- Ca2Al2O5 (P-3m1): ML-HSE06 hybrid DFT birefringence 0.01